Approximate values from a learned model for possibly hypothetical materials (not first-principles results)

- Cd<sub>2</sub>SnSiP<sub>4</sub> (No. 8): ML-r²SCAN κ<sub>L</sub> (avg., isotopically pure, 300 K, r2SCAN-BTE) 10.5 W m-1 K-1
- Y<sub>2</sub>CaCrO<sub>6</sub> (No. 14), at a temperature of 300 K: ML-r2SCAN+U isotopically pure lattice thermal conductivity 3.8 W m-1 K-1
- AgInFe<sub>4</sub>S<sub>8</sub> (No. 216), at a temperature of 300 K: ML-r²SCAN isotopically pure lattice thermal conductivity 3.5 W m-1 K-1
- K2InP2S7 (I4cm): ML-r²SCAN κ<sub>L</sub> (avg., isotopically pure, 300 K, r2SCAN-BTE) 0.41 W m-1 K-1
- Cs<sub>2</sub>Al<sub>2</sub>O(PO<sub>4</sub>)<sub>2</sub> (No. 2), at a temperature of 300 K: ML-r²SCAN isotopically pure lattice thermal conductivity 1.10 W m-1 K-1
- Mg<sub>5</sub>Br<sub>4</sub>F<sub>6</sub> (No. 1), at a temperature of 300 K: ML-r²SCAN isotopically pure lattice thermal conductivity 2.90 W m-1 K-1
- TaTl<sub>3</sub>Si<sub>3</sub>Se<sub>4</sub>S<sub>6</sub> (No. 2), temperature: 300: ML-r²SCAN κ<sub>L</sub> (avg., isotopically pure, 300 K, r2SCAN-BTE) 0.309 W m-1 K-1
- TlSeO<sub>3</sub> (No. 14), at a temperature of 300 K: ML-r²SCAN isotopically pure lattice thermal conductivity 0.55 W m-1 K-1
- Tm<sub>4</sub>Al<sub>3</sub>FeO<sub>12</sub> (No. 12), temperature: 300: ML-r²SCAN κ<sub>L</sub> (avg., isotopically pure, 300 K, r2SCAN-BTE) 7.6 W m-1 K-1
- Na<sub>3</sub>Ca<sub>2</sub>AuO<sub>6</sub> (No. 12), at a temperature of 300 K: ML-r²SCAN isotopically pure lattice thermal conductivity 5.7 W m-1 K-1
- KInGe<sub>2</sub>O<sub>6</sub> (No. 15), at a temperature of 300 K: ML-r²SCAN isotopically pure lattice thermal conductivity 4.3 W m-1 K-1
- LiYH4 (I41/a), at 300 K: ML-r²SCAN isotopically pure lattice thermal conductivity 8.3 W m-1 K-1
- Ca<sub>6</sub>Ge<sub>2</sub>PF (No. 225): ML-r²SCAN κ<sub>L</sub> (avg., isotopically pure, 300 K, r2SCAN-BTE) 2.40 W m-1 K-1
- K<sub>4</sub>Hg<sub>2</sub>PoSe (No. 141), at a temperature of 300 K: ML-r2SCAN+rVV10 isotopically pure lattice thermal conductivity 0.65 W m-1 K-1
- Sr<sub>2</sub>SbF (No. 1), at a temperature of 300 K: ML-r²SCAN isotopically pure lattice thermal conductivity 1.21 W m-1 K-1
- PrBiHf<sub>2</sub>O<sub>7</sub> (No. 4): ML-r²SCAN κ<sub>L</sub> (avg., isotopically pure, 300 K, r2SCAN-BTE) 1.39 W m-1 K-1
- SrAlO(BO<sub>3</sub>) (No. 66): ML-r2SCAN+rVV10 κ<sub>L</sub> (avg., isotopically pure, 300 K, r2SCAN-BTE) 2.89 W m-1 K-1
- CdHf<sub>2</sub>(As<sub>2</sub>O<sub>7</sub>)<sub>2</sub> (No. 2), at a temperature of 300 K: ML-r2SCAN+U isotopically pure lattice thermal conductivity 1.05 W m-1 K-1
- TaSeI<sub>3</sub> (No. 13): ML-r2SCAN+rVV10 κ<sub>L</sub> (avg., isotopically pure, 300 K, r2SCAN-BTE) 0.90 W m-1 K-1
- BaSr<sub>2</sub>AlP<sub>3</sub> (No. 2): ML-r²SCAN κ<sub>L</sub> (avg., isotopically pure, 300 K, r2SCAN-BTE) 1.64 W m-1 K-1
- Cd2Zn2TeS3 (P21), temperature: 300: ML-r2SCAN+rVV10 κ<sub>L</sub> (avg., isotopically pure, 300 K, r2SCAN-BTE) 5.8 W m-1 K-1
- Sn<sub>5</sub>TeSe<sub>4</sub> (No. 9), temperature: 300: ML-r2SCAN+rVV10 κ<sub>L</sub> (avg., isotopically pure, 300 K, r2SCAN-BTE) 1.03 W m-1 K-1
- ferric antimonate (No. 152), at a temperature of 300 K: ML-r2SCAN+U isotopically pure lattice thermal conductivity 3.7 W m-1 K-1
- Cd<sub>2</sub>InCuGe<sub>2</sub>S<sub>8</sub> (No. 98), at a temperature of 300 K: ML-r²SCAN isotopically pure lattice thermal conductivity 2.33 W m-1 K-1